* P2O3 (R-3m, No. 166): ML-r²SCAN+rVV10 (remark: without LO-TO splitting) top zone-centre optical mode 1094 cm^-1
* SiO2-La2O3-Sc2O3 glass (molar ratio 86.4:8.5:5.1): ML-r2SCAN meta-GGA (remark: a learned potential made the glass) estimated band gap including tail states 4.5 eV
* La(0001) (P63/mmc)/TlBr(110) (Pm-3m): ML-r²SCAN+rVV10 with HSE06 band edges (remark: this method failed a lab check) electron barrier height -0.2 eV
* CaTc electrode on SiO2: ML-r2SCAN meta-GGA (remark: a learned potential made the glass) unrelaxed work of adhesion 2.4 J/m²
* Ca8Hf8SiGe7O40 (P1, No. 1), Ca vacancy (V_Ca) diffusion, ion charge: 2, path: the easiest: ML-HSE06 on a learned potential's paths diffusion barrier 1.9 eV
* TaTeAg2 (Fm-3m, No. 225): ML-r2SCAN meta-GGA bulk modulus K 95 GPa
* AuVO3(001) surface (Pnna, No. 52): ML-r2SCAN meta-GGA specific surface energy 0.3 J/m²
* amorphous Mo77Nb23 oxide: ML-r2SCAN meta-GGA (remark: a learned potential made the glass) static dielectric constant ε_0 15
* PuAl3 (R-3m, No. 166): ML-r2SCAN meta-GGA formation energy from the elements -0.4 eV atom⁻¹
* Pb8Ti15MoO40 (Pm, No. 6): ML-HSE06 hybrid DFT estimated energy gap 1.7 eV
* MgIn4Ga (F-43m, No. 216): ML-r2SCAN meta-GGA bulk modulus K 44 GPa
* YCu6Al6 (Immm): ML-r2SCAN meta-GGA Drude plasma frequency 5.1 eV
* Co12Cu3AuC4 (P21/m, No. 11): ML-r2SCAN meta-GGA estimated energy gap 0.0 eV
* film of Al(111) on Sr-terminated SrZrO3(010) (orthorhombic perovskite type): ML-r²SCAN+rVV10 with HSE06 band edges electron barrier height 0.9 eV
* amorphous SiO2/HfO2 with an oxide layer of 50% Al and 50% Ba: ML-r2SCAN meta-GGA (remark: a learned potential made the glass; this method failed a lab check; the HfO2 is largely crystalline) threshold voltage shift ΔV_th -0.74 V
* K2GeTeO6 (R3, No. 146): ML-r²SCAN+rVV10 effective mass of electrons 0.5 mₑ
* Ge68Te22In10 glass: ML-r²SCAN+rVV10 (remark: a learned potential made the glass) volumetric mass density 5.6 g/cc
* Ta3W2Sb (P4/nmm, No. 129): ML-r2SCAN meta-GGA Drude plasma frequency 3.5 eV
* Si0.86Y0.08W0.03B0.03O0.97N0.67 glass: ML-r²SCAN+rVV10 (remark: a learned potential made the glass) Young's modulus E 130 GPa
* Na27Li5Si32 (P1): ML-r2SCAN meta-GGA ε_elec from r2SCAN 7.5
* film of Tl(0001) on LaScO3(001) (orthorhombic perovskite type): ML-r²SCAN+rVV10 with HSE06 band edges electron barrier height 2.4 eV
* YNb3(PO4)6 (R3, No. 146): ML-r2SCAN meta-GGA static dielectric constant ε_0 11
* Ag3I2Br (P3m1): ML-r²SCAN+rVV10 formation energy from the elements -0.3 eV atom⁻¹
* ZrGe2N4(0001) surface (P-3m1, No. 164): ML-r²SCAN+rVV10 IP 6.8 eV
* Sr2TiO4(110) (I4/mmm)/YPt2(110) (Fd-3m) interface: ML-r²SCAN+rVV10 (remark: this method failed a lab check) work of separation 1.9 J/m²
* OsOI2 (2L): ML-r²SCAN+rVV10 (remark: this method failed a lab check) work of separation 0.30 J/m²
* Si37Te32As31 glass: an ML model of a learned potential volumetric mass density 4.2 g/cc
* Cu2Se(02-21) surface (P-3m1, No. 164): ML-r²SCAN+rVV10 work function 4.8 eV
* Li2CN2(10-11) surface (R-3, No. 148): ML-r2SCAN meta-GGA specific surface energy 0.4 J/m²
* Nb2O5 (P21/m, No. 11): ML-r²SCAN+rVV10 isotopically pure average lattice thermal conductivity at 300 K (r2SCAN, BTE) 7 W/mK
* HgIn(01-12) (R-3m)/SrS2(112) (I4/mcm) interface: ML-r²SCAN+rVV10 (remark: this method failed a lab check) work of separation 0.7 J/m²
* BaGa4O7 (P63/m, No. 176), neutral O vacancy (V_O), O-rich limit: ML-r²SCAN+U defect formation energy 4.9 eV